Estimated by a model fitted to DFT

Task: estimate the ML-HSE06 result for Asᵢ diffusion in gallium mononitride (P6₃mc, #186) (wurtzite, q=+1).
Answer: migration barrier 1.28 eV